The Se vacancy (VSe) in PtN2Se2 in No. 12 was studied in ML-r²SCAN+rVV10 with HSE06 band edges (remark: further charges may be stable), where its donor level (+/0) above Ev equals 0.54 eV. Zr on Sc's site in Sr2ScGaO5 in Ima2 was studied in ML-HSE06 (remark: further charges may be stable), where its donor level (+/0) above Ev equals 4.19 eV.